Machine-learning estimates, not calculations

formula	method	remark	result
In(101) on TiO2-ended BaTiO3(001) (cubic perovskite structure)	estimated r2SCAN+rVV10	this method failed a lab check: a work of adhesion's change between two substrates	separation work 0.84 J m⁻²
P6/mmm YGa2(10-11) on I4/mmm BaO2(110)	estimated r2SCAN+rVV10	this method failed a lab check: work of separation	ideal work of separation (W_sep) 0.8 J m⁻²
orthorhombic TiGe₂(010) on a tetragonal CuAl₂(110) substrate	estimated r2SCAN+rVV10	-	ideal work of separation (W_sep) 2.2 J m⁻²
F-43m ZnTe(110) on I-42d CuGaS2(110)	estimated r2SCAN+rVV10	-	ideal work of separation (W_sep) 0.36 J m⁻²
Be(0001) on top of LiTaO₃(112̄0)	estimated r2SCAN+rVV10	this method failed a lab check: a work of adhesion's change between two substrates	separation work 1.28 J m⁻²
cubic Rb₂TeCl₆(110) on a cubic K₂SnCl₆(110) substrate	estimated r2SCAN+rVV10	-	ideal work of separation (W_sep) 0.32 J m⁻²
spinel Co₃O₄(100) on a rhombohedral NaInSe₂(101̄4) substrate	estimated r2SCAN+rVV10	-	ideal work of separation (W_sep) 1.33 J m⁻²
tetragonal MoO₂(101) on an orthorhombic BeSiN₂(100) substrate	estimated r2SCAN+rVV10	this method failed a lab check: work of separation	ideal work of separation (W_sep) 3.05 J m⁻²